Learned estimates of DFT results (not first-principles results)

| Crystal | Space group | System | Functional | Remark | Result |
|---|---|---|---|---|---|
| Br6KTl2U | P-31m | - | ML-r2SCAN+U+rVV10 | - | valence-band hole effective mass 23.9 m0 |
| BaCuTe3Y | Cmcm | H interstitial defect (H(i)) | ML-r2SCAN+rVV10 with HSE06 band edges | further charges may be stable | ε(0/-) − Ev 0.67 eV |
| CdClGdS2 | Pnma | Ag dopant on a Cd site (AgCd) | ML-HSE06 hybrid DFT | further charges may be stable | ε(0/-) − Ev 0.71 eV |
| ThAs2O7 | P-1 | - | ML-r2SCAN meta-GGA | - | valence-band hole effective mass 9.4 m0 |
| amorphous (HfO2)0.824(Al2O3)0.099(TiO2)0.077 | - | - | ML-r2SCAN with HSE06's shift | a learned potential made the glass; this method failed a lab check | estimated Eg (Tauc) 4.45 eV |
| amorphous (Ta2O5)0.545(ZnO)0.211(ZrO2)0.163(Al2O3)0.081 | - | - | ML-r2SCAN with HSE06's shift | a learned potential made the glass; this method failed a lab check | estimated Eg (Tauc) 4.76 eV |
| hafnium oxide with a Zr3Ti overlayer | - | - | ML-r2SCAN meta-GGA | a learned potential made the glass | unrelaxed W_sep 3.86 J m⁻² |
| scandium disilicate (110) (thortveitite type)/titanium(0001) interface | - | - | ML-r2SCAN+rVV10 with HSE06 band edges | - | electron barrier height 1.41 eV |
| TiAs2O7 | C2/c | Te on As's site | ML-HSE06 hybrid DFT | further charges may be stable | ε(+/0) − Ev 3.67 eV |
| sodium fluoride (100) on a titanium dioxide (112) (I4_1/amd) substrate, coincidence cell 2 | - | - | ML-r2SCAN+rVV10 with HSE06 band edges | - | valence band step from TiO2 to NaF -0.78 eV |
| GaTe | P6_3/mmc | Te vacancy (VTe) | ML-HSE06 hybrid DFT | further charges may be stable | ε(0/-) − Ev 0.48 eV |
| Bi7CuO28Si8 | P1 | - | ML-r2SCAN meta-GGA | - | bulk modulus B0 70 GPa |
| Ag6La2Sr | P6/mmm | - | ML-r2SCAN meta-GGA | - | estimated E_gap 0.00 eV |
| Bi3Cl7S | P3m1 | - | ML-r2SCAN+rVV10 | - | bulk modulus B0 17.1 GPa |
| InGaP2(001) [zincblende (100)] on a calcium cyanamide (01-12) substrate | - | - | ML-r2SCAN+rVV10 with HSE06 band edges | - | valence band step from CaCN2 to InGaP2 1.79 eV |
| GeHgRb2Se4 | Pbcn | temperature: 300 | ML-r2SCAN meta-GGA | - | average lattice thermal conductivity κL at 300 K without isotope scattering (Boltzmann transport equation, r2SCAN) 0.38 W m⁻¹ K⁻¹ |